Crystal & Theory & Remark & Result \\
\hline
film of orthorhombic LaAsTe(101) on tetragonal HfO$_{2}$(100) & ML-r²SCAN+rVV10 with HSE06 band edges & - & VBO (LaAsTe − HfO$_{2}$) 3.8 eV \\
film of hexagonal ZnS(0001)A [4H polytype] on tetragonal Ba$_{2}$SnO$_{4}$(001) & ML-r²SCAN+rVV10 with HSE06 band edges & - & VBO (ZnS − Ba$_{2}$SnO$_{4}$) 0.5 eV \\
film of cubic NaCl(100) on orthorhombic ZnO$_{2}$H$_{2}$(001) & ML-r²SCAN+rVV10 with HSE06 band edges & - & VBO (NaCl − ZnO$_{2}$H$_{2}$) -0.5 eV \\
film of orthorhombic Sb$_{2}$S$_{3}$(100) on SiO$_{2}$(001) [P4$_{1}$2$_{1}$2] & ML-r²SCAN+rVV10 with HSE06 band edges & - & VBO (Sb$_{2}$S$_{3}$ − SiO$_{2}$) 3.2 eV \\
I41/a BaMoO4(001) on P2/c InTaO4(11-1), fit 3 & ML-r²SCAN+rVV10 with HSE06 band edges & - & VBO (BaMoO$_{4}$ − InTaO$_{4}$) -0.6 eV \\
film of cubic KCl(100) on hexagonal Zr$_{2}$N$_{2}$S(0001) & ML-r²SCAN+rVV10 with HSE06 band edges & - & VBO (KCl − Zr$_{2}$N$_{2}$S) -2.7 eV \\
P42/nmc ZrO2(001) on F-43m AlSb(110) & ML-r²SCAN+rVV10 with HSE06 band edges & - & VBO (ZrO$_{2}$ − AlSb) -4.3 eV \\
film of tetragonal CdGeAs$_{2}$(101) on tetragonal Cu$_{2}$HgSiTe$_{4}$(001) & ML-r²SCAN+rVV10 with HSE06 band edges & - & VBO (CdGeAs$_{2}$ − Cu$_{2}$HgSiTe$_{4}$) 0.0 eV \\
film of tetragonal ZnF$_{2}$(110) on tetragonal CuInSe$_{2}$(101), fit 2 & ML-r²SCAN+rVV10 with HSE06 band edges & - & VBO (ZnF$_{2}$ − CuInSe$_{2}$) -4.3 eV \\
film of orthorhombic BaBr$_{2}$(001) on tetragonal TeO$_{2}$(100) & ML-r²SCAN+rVV10 with HSE06 band edges & - & VBO (BaBr$_{2}$ − TeO$_{2}$) 0.3 eV \\
film of tetragonal MgF$_{2}$(110) on trigonal GeO$_{2}$(10$\bar{1}$1) & ML-r²SCAN+rVV10 with HSE06 band edges & - & VBO (MgF$_{2}$ − GeO$_{2}$) -1.6 eV \\
film of trigonal MgO$_{2}$H$_{2}$(0001) on trigonal Mg$_{3}$Sb$_{2}$(0001) & ML-r²SCAN+rVV10 with HSE06 band edges & - & VBO (MgO$_{2}$H$_{2}$ − Mg$_{3}$Sb$_{2}$) -5.0 eV \\
Fd-3m Si(110) on Pm-3m BaSnO3(100) & ML-r²SCAN+rVV10 with HSE06 band edges & - & VBO (Si − BaSnO$_{3}$) 2.6 eV \\
film of tetragonal La$_{2}$O$_{2}$Te(101) on cubic Cu$_{2}$O(110) & ML-r²SCAN+rVV10 with HSE06 band edges & - & VBO (La$_{2}$O$_{2}$Te − Cu$_{2}$O) 0.2 eV \\
film of hexagonal GdInO$_{3}$(10$\bar{1}$0) on SiC(110) [F$\bar{4}$3m] & ML-r²SCAN+rVV10 with HSE06 band edges & 4f levels left out & VBO (GdInO$_{3}$ − SiC) -1.8 eV \\
film of cubic AlP(110) on cubic ZnAl$_{2}$S$_{4}$(110) & ML-r²SCAN+rVV10 with HSE06 band edges & - & VBO (AlP − ZnAl$_{2}$S$_{4}$) 1.0 eV \\
film of cubic ZnS(110) on tetragonal AlGaAs$_{2}$(112) [zincblende (110)] & ML-r²SCAN+rVV10 with HSE06 band edges & - & VBO (ZnS − AlGaAs$_{2}$) -1.4 eV \\
P42/mnm MgF2(100) on I41/a BaWO4(001) & ML-r²SCAN+rVV10 with HSE06 band edges & - & VBO (MgF$_{2}$ − BaWO$_{4}$) -2.3 eV \\
film of rhombohedral KErS$_{2}$(10$\bar{1}$1) on cubic InAs(110) & ML-r²SCAN+rVV10 with HSE06 band edges & 4f levels left out & VBO (KErS$_{2}$ − InAs) -1.2 eV \\
film of cubic CdS(100) on orthorhombic As$_{2}$O$_{5}$(100) & ML-r²SCAN+rVV10 with HSE06 band edges & - & VBO (CdS − As$_{2}$O$_{5}$) 1.9 eV \\
film of tetragonal BiOI(001) on tetragonal CuGaSe$_{2}$(110) & ML-r²SCAN+rVV10 with HSE06 band edges & - & VBO (BiOI − CuGaSe$_{2}$) -1.4 eV \\
film of tetragonal HgCdTe$_{2}$(100) [zincblende (110)] on tetragonal SnO(001) & ML-r²SCAN+rVV10 with HSE06 band edges & - & VBO (HgCdTe$_{2}$ − SnO) -0.4 eV \\
R-3m NaInSe2(10-14) on P4/mbm RbAlF4(001) & ML-r²SCAN+rVV10 with HSE06 band edges & - & VBO (NaInSe$_{2}$ − RbAlF$_{4}$) 2.6 eV \\
film of rhombohedral CuInO$_{2}$(01$\bar{1}$2) on tetragonal AgAlSe$_{2}$(101) & ML-r²SCAN+rVV10 with HSE06 band edges & - & VBO (CuInO$_{2}$ − AgAlSe$_{2}$) -0.2 eV \\